Approximate values from a learned model for possibly hypothetical materials (not calculations):

- Mg3V7C8 [I4/m]: ML-r2SCAN meta-GGA Drude plasma energy ħΩ_p 2.53 eV
- Gd$_{5}$Sb$_{3}$ [P6$_{3}$/mcm, hexagonal]: ML-r2SCAN meta-GGA plasma energy ħω_p (r2SCAN) 2.14 eV
- Mn6In4Co5Rh45 [I-4m2]: ML-r2SCAN meta-GGA Drude plasma energy ħΩ_p 3.01 eV
- C$_{9}$Hf$_{2}$N$_{9}$Ta$_{4}$Ti$_{12}$ [Pmmn, orthorhombic]: ML-r2SCAN meta-GGA Drude plasma energy ħΩ_p 4.50 eV
- Ga$_{10}$La$_{2}$Pd [I4/mmm, tetragonal]: ML-r2SCAN meta-GGA Drude plasma energy ħΩ_p 3.63 eV
- Al$_{2}$Au$_{8}$Mg [P-1, triclinic]: ML-r2SCAN meta-GGA Drude plasma energy ħΩ_p 6.00 eV
- Pt6Ge2Si [P-62m]: ML-r2SCAN meta-GGA Drude plasma energy ħΩ_p 4.09 eV
- CuIn$_{3}$Nb$_{2}$ [Cm, monoclinic]: ML-r2SCAN meta-GGA Drude plasma energy ħΩ_p 2.51 eV
- N$_{6}$SiW$_{3}$ [P3, trigonal]: ML-r2SCAN meta-GGA Drude plasma energy ħΩ_p 1.24 eV
- Al$_{5}$Mn$_{6}$Ti [R-3, rhombohedral]: ML-r2SCAN meta-GGA Drude plasma energy ħΩ_p 3.29 eV
- Ag$_{4}$Ba$_{2}$PdSb$_{3}$ [P-4m2, tetragonal]: ML-r2SCAN meta-GGA Drude plasma energy ħΩ_p 3.24 eV
- IrNi$_{3}$Sb$_{4}$Sr$_{2}$ [P-4m2, tetragonal]: ML-r2SCAN meta-GGA Drude plasma energy ħΩ_p 3.74 eV
- CrPd$_{6}$Zn [Pm, monoclinic]: ML-r2SCAN meta-GGA Drude plasma energy ħΩ_p 2.94 eV
- Ti2Pt3Ag [Pmma]: ML-r2SCAN meta-GGA Drude plasma energy ħΩ_p 3.42 eV
- Th12Al2Ga4Ir3C3 [P-3m1]: ML-r2SCAN meta-GGA Drude plasma energy ħΩ_p 2.13 eV
- GeNiSn [F-43m, cubic]: ML-r2SCAN meta-GGA Drude plasma energy ħΩ_p 6.37 eV